At the ML-r2SCAN+U level, Fe$_2$YO$_5$ (space group Cmc2$_1$) shows a mean electron effective mass of 4.8 electron masses.
At the ML-r2SCAN+rVV10 level, KCsSiOS$_2$ (space group C2/m) shows a mean electron effective mass of 0.44 electron masses.
According to ML-r2SCAN+rVV10, UCeLi$_2$Te$_2$Se$_2$ (space group Cmcm) has a mean electron effective mass of 0.76 electron masses.
According to ML-r2SCAN+rVV10, HfRbKSI$_4$ (space group Pmn2$_1$) has a mean electron effective mass of 1.48 electron masses.
At the ML-r2SCAN level, Sr$_7$H$_{11}$Cl$_5$ (space group P31m) shows a mean electron effective mass of 1.46 electron masses.
At the ML-r2SCAN level, terbium(III) telluride (space group Pnma) shows a mean electron effective mass of 0.39 electron masses.
According to ML-r2SCAN, Sc$_5$VO$_{10}$ (space group P2$_1$/c) has a mean electron effective mass of 12.6 electron masses.
According to ML-r2SCAN+rVV10, without spin-orbit coupling, over all directions, Fe$_2$ZnS$_4$ (space group Ama2) has a mean electron effective mass of 3.3 electron masses.
According to ML-r2SCAN, Ga$_4$InCuS$_8$ (space group R3m) has a mean electron effective mass of 0.176 electron masses.
According to ML-r2SCAN+U, BiCr$_3$MnLi$_{14}$O$_{14}$ (space group P2/m) has a mean electron effective mass of 4.7 electron masses.
According to ML-r2SCAN, VCuBa$_2$S$_6$ (space group C2/m) has a mean electron effective mass of 1.40 electron masses.
At the ML-r2SCAN level, Sr2SiSe4 (space group P2/c) shows a mean electron effective mass of 0.77 electron masses.
At the ML-r2SCAN level, CsNa2Cl3F12 (space group Pm) shows a mean electron effective mass of 6.4 electron masses.
At the ML-r2SCAN+U level, CrLiF5 (space group C2/c) shows a mean electron effective mass of 12.2 electron masses.
According to ML-r2SCAN, Cr$_2$BiAgO$_8$ (space group I$\bar{4}$m2) has a mean electron effective mass of 1.62 electron masses.
At the ML-r2SCAN+rVV10 level, In$_2$GeTe$_4$ (space group P2$_1$/m) shows a mean electron effective mass of 0.34 electron masses.
According to ML-r2SCAN, K3Pb2NbS6 (space group C2/m) has a mean electron effective mass of 2.09 electron masses.
According to ML-r2SCAN, VSrTlO$_4$ (space group Pnma) has a mean electron effective mass of 2.66 electron masses.
At the ML-r2SCAN+rVV10 level, SmRb$_3$Sb$_2$ (space group Ia$\bar{3}$) shows a mean electron effective mass of 0.61 electron masses.
At the ML-r2SCAN+rVV10 level, InLa$_3$Cs$_2$Se$_3$S$_6$ (space group Cmc2$_1$) shows a mean electron effective mass of 0.62 electron masses.
At the ML-r2SCAN, without spin-orbit coupling, over all directions level, GaWN3 (space group Pmn21) shows a mean electron effective mass of 0.65 electron masses.
At the ML-r2SCAN+rVV10 level, C$_{17}$H$_{10}$F$_5$FeNO (space group P2$_1$) shows a mean electron effective mass of 7.5 electron masses.
According to ML-r2SCAN, La2CuSnAu5S7 (space group P21212) has a mean electron effective mass of 0.58 electron masses.
At the ML-r2SCAN+rVV10 level, C$_{17}$H$_{12}$BrTlN$_2$O$_2$ (space group P$\bar{1}$) shows a mean electron effective mass of 6.1 electron masses.